Estimated by a model fitted to DFT

Task: estimate the ML-predicted r2SCAN result for As hopping between interstitial positions in monoclinic HfO2 (P2_1/c) (singly positive).
Answer: migration barrier 2.76 eV

Task: estimate the estimated r2SCAN result for vacancy-mediated Ta diffusion on the C sublattice in 4H-SiC (P6_3mc) (singly negative).
Answer: migration barrier 4.51 eV

Task: estimate the surrogate r2SCAN result for vacancy-mediated Te diffusion on the O sublattice in bixbyite Y2O3 (Ia-3) (net charge 0).
Answer: migration barrier 3.01 eV

Q: What does ML-predicted r2SCAN give for Pt hopping between interstitial positions in bixbyite Sc2O3 (Ia-3) (doubly positive)?
A: The migration barrier is 1.83 eV.

Q: What does surrogate r2SCAN give for vanadium hopping between interstitial positions in monoclinic ZrO2 (P2_1/c) (triply positive)?
A: The migration barrier is 2.33 eV.

Q: What does ML-estimated r2SCAN give for Pd hopping between interstitial positions in zinc-blende ZnS (F-43m) (net charge 0)?
A: The migration barrier is 0.63 eV.

Q: What does ML-estimated r2SCAN give for Sc hopping between interstitial positions in tetragonal SrTiO3 (I4/mcm) (triply positive)?
A: The migration barrier is 1.54 eV.

Task: estimate the surrogate HSE06 result for Ag hopping between interstitial positions in zircon-type ZrSiO4 (I4_1/amd) (doubly positive).
Answer: migration barrier 0.28 eV

Task: estimate the estimated r2SCAN result for vacancy-mediated C diffusion on the O sublattice in wurtzite BeO (P6_3mc) (net charge 0).
Answer: migration barrier 3.3 eV

Q: What does surrogate r2SCAN give for Sn hopping between interstitial positions in zinc-blende CdTe (F-43m) (doubly positive)?
A: The migration barrier is 0.85 eV.

Task: estimate the ML-HSE06 result for Be hopping between interstitial positions in bulk 2H-MoS2 (P6_3/mmc) (net charge 0).
Answer: migration barrier 1.01 eV

Task: estimate the surrogate r2SCAN result for Lu hopping between interstitial positions in zinc-blende InP (F-43m) (triply positive).
Answer: migration barrier 1.59 eV